Machine-learning estimates, not calculations

According to ML-predicted r2SCAN+rVV10, GaAs(110)/BaMg2As2(0001) has a work of separation of 0.7 J/m².
At the ML-predicted r2SCAN+rVV10 level, P4/mmm MnPd(110) on I4/mmm Gd2BiO2(101) shows a work of separation of 1.9 J/m².
According to ML-predicted r2SCAN+rVV10, P63/mmc CrSb(0001) on I4/mcm CuAl2(110) has a work of separation of 2.28 J/m².
According to ML-predicted r2SCAN+rVV10, SiTe2(01-11)/HfB12(100) has a work of separation of 1.49 J/m².
According to ML-predicted r2SCAN+rVV10, ThP(100)/LaRh2(100) has a work of separation of 2.65 J/m².
At the ML-predicted r2SCAN+rVV10 level, cubic C(111)/InS(010) shows a work of separation of 3.13 J/m².
At the ML-predicted r2SCAN+rVV10 level, wurtzite CuI(11-20)/trigonal GeO2(10-11) shows a work of separation of 0.35 J/m².
At the ML-predicted r2SCAN+rVV10 level, ScB2(11-20)/FeSi(100) (remark: this method failed a lab check: work of separation) shows a work of separation of 3.62 J/m².
At the ML-predicted r2SCAN+rVV10 level, TiB(210) (FeB structure) covered by Sr(111) (remark: this method has passed no lab check, and failed one on pairs that react) shows a work of separation of 1.79 J/m².
At the ML-predicted r2SCAN+rVV10 level, YB12(111)/ilmenite-type CaSnO3(0001) (remark: this method failed a lab check: work of separation) shows a work of separation of 0.64 J/m².
According to ML-predicted r2SCAN+rVV10, HgIn(10-14)/LiCl(100) (remark: this method failed a lab check: work of separation) has a work of separation of 0.29 J/m².
According to ML-predicted r2SCAN+rVV10, cubic La(111)/ScPd3(111) has a work of separation of 2.95 J/m².